As a reference point, Si0.8Sn0.2 has an ML-estimated fundamental band gap of 0.07 eV.